Formula	System	Method	Remark	Result
fcc copper	Al in dilute solid solution	ML-r2SCAN	-	solution enthalpy referenced to the pure solute element -0.76 eV
a-Hf₀.₈₇Zr₀.₁₃O₂	-	ML-r2SCAN with HSE06's shift	a learned potential made the glass; this method failed a lab check	estimated band gap energy by the Tauc method 5.36 eV